Values estimated by a neural network for possibly hypothetical materials (not first-principles results).

| compound | space group | theory | result |
|---|---|---|---|
| C20H22N4O6S2 | P-1 | ML-r2SCAN | ε∞ (r2SCAN) 3.01 |
| MnMoO3(SeO3)·H2O | P-1 | ML-r2SCAN+U | ε∞ 3.88 |
| EuBi2O4Cl | P4/mmm | ML-HSE06 | ε∞ 4.95 |
| Al23Si2As12P11 | P3m1 | ML-r2SCAN | ε∞ (r2SCAN) 8.3 |
| CeP2O7 | Pa-3 | ML-r2SCAN and HSE06 | ε∞ 2.97 |
| Co(N2H5)2(SO4)2 | P-1 | ML-r2SCAN+U and HSE06 | ε∞ 2.60 |
| MnHfMoO7 | P-3 | ML-HSE06, on the structure from r2SCAN+U | ε∞ 4.28 |
| K3Pu(O2)4 | I-42m | ML-r2SCAN | ε∞ (r2SCAN) 3.10 |
| GaAsS4 | P3121 | ML-HSE06 | ε∞ 4.99 |
| RuGeO4 | I41md | ML-r2SCAN | ε∞ (r2SCAN) 8.2 |
| SrIn2O4 | C2 | ML-r2SCAN | ε∞ 4.04 |
| Rb2Cd2O3 | P21/c | ML-HSE06 | ε∞ 3.68 |
| Rb10Zn3SiH20 | P-1 | ML-r2SCAN | ε∞ 2.74 |
| Sc2Zn(SO4)2(TeO3)2 | P-1 | ML-r2SCAN | ε∞ 3.36 |
| ordered Mg0.8Cd0.2Te | P3m1 | ML-r2SCAN | ε∞ (r2SCAN) 5.38 |
| HfPo3O8 | Ia-3 | ML-HSEsol | ε∞ 5.24 |
| RbCaGaTe3 | Cmcm | ML-HSE06 | ε∞ 5.86 |
| PtTiF6 | R-3m | ML-HSE06 | ε∞ 2.78 |
| CaSiMoN2O3 | P-42m | ML-r2SCAN | ε∞ 4.79 |
| CuFe2O4 | Pnma | ML-HSE06 | ε∞ 5.98 |
| In2GaN3 | C2221 | ML-r2SCAN | ε∞ (r2SCAN) 7.89 |
| AgCdScS3 | P21 | ML-r2SCAN | ε∞ 6.74 |
| Sr8Lu3Ga7Sb6O32 | P63 | ML-r2SCAN | ε∞ (r2SCAN) 3.69 |
| GaMoO4 | Cmmm | ML-PBEsol+U | ε∞ 6.34 |